# Learned estimates of DFT results for materials that may not exist

Ru(0001) on Co-terminated CoSi(111) by ML-r2SCAN+rVV10 (remark: this method failed a lab check) → work of separation (WoS) 4.30 J m-2
columbite MgNb2O6, H at an interstitial site by ML-DD-RSH-CAM (remark: further charges may be stable) → (0/−) charge transition level above the VBM 5.51 eV
ScBO2S (P2_1/m, no. 11) by ML-r²SCAN → ion-clamped dielectric constant 4.47
Cs5InTe3 (P1) by ML-r2SCAN+rVV10 → shear modulus G 4.63 GPa
monolayer GaTe on Ni(111) by ML-r2SCAN+rVV10 with HSE06 band edges (remark: this method failed a lab check) → ΦBn 0.70 eV
Y2FeTiO6 (P2_1/c, no. 14), (111)-oriented surface by an ML model of the study of adsorption in HSE06+D4 (starting from r2SCAN's structures) → adsorption energy E_ads of H2O calculated using HSE06 with the D4 dispersion correction -1.10 eV
Si1−xGex (x = 0.59375)/Al0.5Ga0.5As0.8125Sb0.1875 heterostructure, coherently strained to (001)-oriented Si0.15625Ge0.84375 by ML-HSE06 + spin-orbit coupling (remark: this method failed a lab check) → conduction band offset Ec(second layer) − Ec(first layer) 0.37 eV
GeSe3S (P-1, no. 2) by ML-r²SCAN → r2SCAN electronic dielectric constant 6.06
amorphous Ge51Si27Zr22 oxide by ML-r2SCAN+rVV10 (remark: a learned potential made the glass) → formation energy per atom (E_form) -2.44 eV per atom
Si3B3O9N (R32, no. 155) by ML-r²SCAN → shear modulus G 26.9 GPa
MnGa2SbO8 (Cmmm, no. 65), (010)-oriented surface by ML-PBEsol → surface energy γ 0.60 J m-2
GaAs1−xPx (x = 0.0625)/Al0.125Ga0.875As0.625P0.375 heterostructure, coherently strained to (001)-oriented AlP by ML-HSE06 + spin-orbit coupling (remark: this method failed a lab check) → conduction band offset Ec(second layer) − Ec(first layer) 0.03 eV